ML-r²SCAN predicts that the CdSe(000-1)–HfGe2 interface has an interface energy E_int of -0.47 J/m2.
ML-r²SCAN gives the Si(001)–TaNi3 interface, with segregated Se an interface energy E_int of 0.42 J/m2.
ML-r²SCAN gives the 4H-SiC(000-1)–ScIr interface an interface energy E_int of 1.73 J/m2.
ML-r²SCAN predicts that the InGaAs2(110)–NiB interface has an interface energy E_int of 0.92 J/m2.